Estimates, from a fitted model

For each compound: ML-estimated volume per atom [Å³]; ML-estimated bulk modulus [GPa]
Rb4Te12P3Pd3 | 34.1, 16.1
AlTlSe2O6 | 15.00, 38.1
P2_1 Co9F6ClO | 12.35, 99
H16Se8AuC12 | 13.67, 10.9
Mn2Cr5Ru2BrO13 | 11.23, 156
NaLa2TeO6 | 13.78, 98
CuPtNa6F12 | 12.52, 43.7
Cmce H6In5Br2N2 | 17.90, 23.7
cesium tetrafluoroaurate (CsAuF4) (I4/mcm) | 20.4, 17.8
Na5Zr2Si2O13 | 12.97, 81
P2_13 O12Rb2S3Sr2 | 15.37, 36.4
Fe3I2Br16 | 33.5, 10.2
Ga2Sb3Au2 | 23.4, 73
CaTi(PO4)2 | 12.17, 73
Ga2ZnOSe3 | 21.4, 51
NbRbGeO5 | 15.22, 78